Machine-learning estimates for possibly hypothetical materials:

Calculations on a Hg4Ge4Ir3Pd2Ru3(01-18) slab (space group R-3m) with ML-PBEsol yield a WF of 4.76 eV.

With ML-r2SCAN+rVV10, we obtain for an Y5Cu3(11-22) slab (space group P6_3/mcm) a WF of 3.24 eV.

With ML-PBEsol, we obtain for an orthorhombic tungsten hemicarbide(1 2 1) slab a WF of 4.87 eV.

With ML-r2SCAN, we obtain for the (110) surface of PaFeAs (space group F-43m) a WF of 3.30 eV.

With ML-r2SCAN, we obtain for a Pd2Ga3(0001) slab (space group P6_3/mmc) a WF of 4.23 eV.

With ML-r2SCAN+rVV10, we obtain for an Y6Fe2In(0 1 0) slab (space group Immm) a WF of 2.95 eV.

Calculations on a Ti2VSe4(1 0 0) slab (space group C2/m) with ML-r2SCAN yield a WF of 3.71 eV.

Calculations on a Ti3C2(01-12) slab (space group P-3m1) with ML-r2SCAN yield a WF of 3.70 eV.

Calculations on an Y2Rh3CuSi4(1 1 2) slab (space group P-4m2) with ML-r2SCAN yield a WF of 4.18 eV.

With ML-r2SCAN, we obtain for the (010) surface of Zr3NiCu2 (space group Cm) a WF of 3.87 eV.

Calculations on the (110) surface of YAg2Pd (space group Fm-3m) with ML-r2SCAN yield a WF of 3.69 eV.

Calculations on a BaGdP2Ge2(10-14) slab (space group P6_3/mmc) with ML-r2SCAN yield a WF of 3.61 eV.

With ML-r2SCAN, we obtain for the (10-1) surface of Gd2IrTe (space group P21/m) a WF of 3.51 eV.

With ML-r2SCAN, we obtain for a ZrNiAuAl(10-12) slab (space group P-3m1) a WF of 4.16 eV.

With ML-r2SCAN, we obtain for an AlPt2In3(1 1 2) slab (space group Cmcm) a WF of 4.27 eV.

Calculations on a KSr4O5(0 0 1) slab (space group I4/m) with ML-r2SCAN+rVV10 yield a WF of 3.95 eV.